Properties predicted by machine learning for real and hypothetical materials (not first-principles results).

Calculations on SrLa3Zn4Cu12Au4 (space group Pmmm) with ML-r2SCAN meta-GGA yield a Poisson ratio of 0.348.